Machine-learning estimates for real and hypothetical materials.

| compound | symmetry | functional | remark | result |
|---|---|---|---|---|
| junction between LaGaO3 and LaScO3 on K0.5Na0.5NbO3(001) | - | an ML model of a dielectric-dependent hybrid+SOC | this method failed a lab check | ΔE_v (LaGaO3 relative to LaScO3) -0.1 eV |
| cubic ZnCuCoTi(211) | F-43m | ML-r2SCAN | - | work function Φ 4.1 eV |
| monoclinic C18H12(011) | P2_1/c | ML-r2SCAN | - | E_vac − E_VBM 4.9 eV |
| bilayer MgTeI | - | ML-r2SCAN+rVV10 | this method failed a lab check | separation energy per unit area 0.22 J/m^2 |